Note: every value here is a machine-learned estimate of the named method's result; none was calculated or measured. Some random noise has been added.

Based on estimated r2SCAN, the energy of segregation (dopant at the optimal interface site minus dopant in the semiconductor) for a single Cr interstitial placed at the TiGe2 (C54)-on-Si(111) interface (remark: an idealized interface) is estimated at -1.97 eV.
We report the estimated r2SCAN+rVV10 interfacial work of separation for the interface between Na(110) and Ti-ended Mn5Si3-type Ti5Si3(10-11) containing C at 1 monolayer coverage (remark: this method has passed no lab check, and failed one on pairs that react) as 0.9 J/m².
Density functional theory with estimated r2SCAN+rVV10 puts the interfacial work of separation (both surfaces relaxed, impurity retained by the one that binds it more strongly) for tugarinovite-type MoO2(-101) covered first with 10.2 atoms/nm² of N and then with Sn(100) (remark: this method has passed no lab check, and failed one on pairs that react) at 0.83 J/m2.
For the pair stabilization energy (energy saved by combining two neutral defects into a neutral complex) of the 1NN complex of a single Ti interstitial with the Ba-on-B substitution in bulk hexagonal BN, estimated HSE06 yields 6.5 eV.
We report the estimated r2SCAN+rVV10 relaxed adhesion energy (work per area to split the interface, minimized over which surface keeps the impurity) for a layer of Mo(110) on a substrate of B-ended aluminium diboride-type TiB2(0001) with 5.5e14 H atoms per square centimetre sandwiched between them (remark: this method has passed no lab check, and failed one on pairs that react) as 5.3 J/m2.
Estimated interface segregation energy (referenced to the dopant inside the semiconductor, negative if the best interface site attracts it) for the Te_Si substitutional defect at the interface between ZrVSi and SiGe(001) (remark: an idealized interface) (estimated r2SCAN): -2.3 eV.
